Estimated by a model fitted to DFT

According to surrogate HSE, N migration by the interstitial mechanism in HfO2 (Pca21) (polar orthorhombic, charge +3) has a migration barrier of 0.99 eV.
At the ML-estimated r²SCAN level, As migration by the interstitial mechanism in Al2O3 (R-3c) (corundum, charge +1) shows a migration barrier of 2.18 eV.
According to surrogate HSE, a nearest-neighbor Ag_Zr–V_Zr pair in HfO4Zr (Pc) (chemically ordered alloy) (remark: shallow levels aren't counted) has an ε(5-/6-) − Ev of 2.51 eV.
According to ML-predicted HSE, a nearest-neighbor Fe_Si–Y_Si pair in β-N4Si3 (remark: shallow levels aren't counted) has an ε(-/2-) − Ev of 2.03 eV.
At the ML-predicted HSE level, a nearest-neighbor La_Ga–Nb_Ga pair in hexagonal GaN shows a binding energy of the complex (La_Ga^0 + Nb_Ga^+ → (La_Ga–Nb_Ga)^+, positive means attraction) of 0.29 eV.
According to ML-HSE, a nearest-neighbor Sc_Si–N_i pair in 4H-CSi (P6_3mc) has a binding energy of the complex (Sc_Si^0 + N_i^+ → (Sc_Si–N_i)^+, positive means attraction) of 1.35 eV.
At the ML-HSE level, a nearest-neighbor Al_Zr–P_O pair in m-O2Zr shows a binding energy of the complex (Al_Zr^- + P_O^- → (Al_Zr–P_O)^2-, positive means attraction) of 0.56 eV.
According to ML-predicted HSE, Sn on Al's site next to Y on Al's site in wurtzite AlN (P63mc) has a binding energy of the complex (Sn_Al^+ + Y_Al^0 → (Sn_Al–Y_Al)^+, positive means attraction) of -0.02 eV.
According to ML-HSE, B on In's site next to interstitial H in bixbyite In2O3 (Ia-3) has a binding energy of the complex (Fermi level in the middle of the gap, positive means attraction) of 0.89 eV.